ML estimates for known or invented materials:

Compound & Space group & Case & Functional & Remark & Result \\
\hline
non-crystalline Al$_{0.72}$Ge$_{0.24}$Sc$_{0.04}$O$_{1.62}$ & - & - & ML-r²SCAN+rVV10 & a learned potential made the glass & density 3.65 g cm⁻³ \\
Pd$_{3}$Ru on a-Al$_{2}$O$_{3}$ & - & - & ML-r2SCAN meta-GGA & a learned potential made the glass & unrelaxed work of adhesion 1.07 J m-2 \\
Ni$_2$LaSrN$_2$ & #134 & - & ML-r2SCAN meta-GGA & - & estimated bandgap energy 0.00 eV \\
(100) Ra$_{2}$MgMoO$_{6}$ surface & Fm$\bar{3}$m, #225 & from the bulk band edges & ML-HSE06 hybrid DFT & - & ionization potential 4.74 eV \\
(100) ordered Mg$_{2.5}$Cd$_{0.0625}$Zn$_{0.4375}$As$_{2}$ surface & Imm2, #44 & - & ML-r2SCAN meta-GGA & - & ionization potential 4.66 eV \\
non-crystalline silicon aluminum oxynitride (Al/(Si+Al) = 0.27, N/(N+O) = 0.48) & - & - & ML-r²SCAN+rVV10 & a learned potential made the glass & Young's modulus 169 GPa \\
Ca4EuSc4Cu7Ge8P8 & C2/m, no. 12 & - & ML-r2SCAN meta-GGA & - & compression modulus 87 GPa \\
Y7DyGa8O24 & Cm & (100) surface & ML-r2SCAN meta-GGA & - & surface formation energy 1.46 J m-2 \\
non-crystalline Ni$_{0.49}$P$_{0.37}$Se$_{0.14}$ & - & - & ML-r2SCAN meta-GGA & a learned potential made the glass & formation energy relative to the pure elements -0.23 eV per atom \\
BaGe(PO4)2 & C2/m & - & ML-r2SCAN meta-GGA & - & high-frequency dielectric constant ε$_{∞}$ 2.81 \\
CaCr$_{2}$GePt$_{2}$Rh$_{5}$ & P2$_{1}$/m, #11 & - & ML-r2SCAN meta-GGA & - & compression modulus 177 GPa \\
Se22H16Te2 & Pc & - & ML-r²SCAN+rVV10 & - & hole eff. mass 2.32 m_0 \\
AlN(11$\bar{2}$0) [P6$_{3}$mc]/KPrS$_{2}$(0001) [R$\bar{3}$m] junction & - & - & ML-r²SCAN+rVV10 with HSE06 band edges & 4f levels left out & valence band offset of AlN with respect to KPrS$_{2}$ -3.64 eV \\
RhRu$_{2}$O$_{6}$ & P$\bar{3}$m1, #164 & neutral V$_{O}$, O-rich regime & ML-r2SCAN meta-GGA & - & formation enthalpy 3.27 eV \\
In impurity in Ag at T = 500 K & - & - & ML-r2SCAN meta-GGA & - & free energy change per solute atom on segregation from the bulk to grain boundaries -0.13 eV \\
non-crystalline aluminum silicon tellurium oxynitride (Si/(Al+Si+Te) = 0.34, Te/(Al+Si+Te) = 0.15, N/(N+O) = 0.5) & - & - & ML-r²SCAN+rVV10 & a learned potential made the glass & density 3.60 g cm⁻³ \\